These calculated values have been blurred a little, so none is exact.

Property: migration barrier along [0 0 1]; system: Al migration by the interstitial mechanism in SiO2 (P3221, α-quartz, charge +1); approximate DFT (r2SCAN) value: about 1.5 eV.
In the approximate r²SCAN (VASP, unrelaxed) description of As substituting for Si in plane 4 (site 1, 4 Si neighbors) at the a-Ti₀.₅₀Si₀.₅₀/Si interface, sample 6, the E_seg (bulk → site) is about -0.2 eV.
Using approximate r²SCAN (VASP, relaxed), we find that the E_seg (bulk → site) for Sb for Si in plane 3 (site 1, with 4 Si as neighbours) at a contact of amorphous Ti0.50Si0.50 on Si, sample 17 is -0.38 eV.
Within approximate DFT (r2SCAN), the migration energy barrier E_m parallel to the (0 0 1) plane for Zn-vacancy-assisted migration of Zn-site Na in ZnO (q=-3) (remark: The guest and the vacancy have formal charges of one sign, so they may repel, and be kept together only by the definition) comes to about 1.1 eV.
For the pairing energy for Fermi level at the conduction band minimum (positive = bound) of the Si-B pair (Si_B–B_N) in h-BN (remark: B_N–Si_B(-3) may not be converged), approximate hybrid DFT (HSE06) yields about -0.32 eV.
For reference, the approximate hybrid DFT (HSE06) transition level ε(0/-) measured down from the CBM for the N-S pair (Nᵢ–S_Si) in Si (remark: at or just beyond a band edge in HSE06) is about 0.29 eV.
The valence band discontinuity ΔE_v (positive if higher in In₂Si₂O₇) obtained with approximate r²SCAN+rVV10 with HSE06 band edges for In₂Si₂O₇(010)/PbS(111) is -2.93 eV.
The approximate r²SCAN+rVV10 with HSE06 band edges prediction for the valence band discontinuity ΔE_v (positive if higher in CrN) of CrN(100)/Cs₂O(10-14) is about 1.59 eV.
Question: For the vacancy-C pair (v_B–C_N) in h-BN (P6₃/mmc) (remark: C_N–v_B can rearrange into a lower defect; v_B can rearrange into a lower defect), what is the pairing energy for C_N′ + v_B′ → (C_N–v_B)′′ (positive = bound) in approximate PBE0? Answer: about 0.42 eV.
The valence band discontinuity ΔE_v (positive if higher in BaHf₀.₇₅Ge₀.₂₅O₃) for the BaHf₀.₇₅Ge₀.₂₅O₃/PbHfO₃ heterojunction on PbHfO₃(001), according to approximate dielectric-dependent hybrid with spin–orbit coupling, is about -1.12 eV.
We report the approximate r²SCAN+rVV10 with HSE06 band edges valence band discontinuity ΔE_v (positive if higher in HfNBr) for 1L-ZrS₃/1L-HfNBr (remark: this method failed a lab check: barrier for holes) as about -1.02 eV.
Based on approximate hybrid DFT (HSE06), the pairing energy for Mg_B× + v_B× → (Mg_B–v_B)× (positive = bound) for the vacancy-Mg pair (v_B–Mg_B) in cubic BN (remark: Mg_B–v_B(0) can rearrange into a lower defect; Mg_B–v_B can rearrange into a lower defect) is estimated at about 1.21 eV.
Next is substitutional Fe on the Al, Ga or In site at the In₀.₅Al₀.₅As/In₀.₅Ga₀.₅As(001) heterointerface (incorporated dose: 1.44x10^14 at/cm2), where approximate DFT (r2SCAN) puts the partitioning energy (bulk In₀.₅Al₀.₅As minus bulk In₀.₅Ga₀.₅As) at 0.06 eV.
For Bi_As at the In₀.₅Al₀.₅As/In₀.₅Ga₀.₅As(001) interface (incorporated dose: 0.72x10^14 at/cm2), the approximate DFT (r2SCAN) change in band lineup (In₀.₅Al₀.₅As minus In₀.₅Ga₀.₅As) is about 0.01 eV.
Using approximate DFT (r2SCAN), we find that the transition level ε(3+/2+) measured from the VBM for the Sr-N pair (Sr_Hf–N_O) in monoclinic HfO₂ is about 0.73 eV.
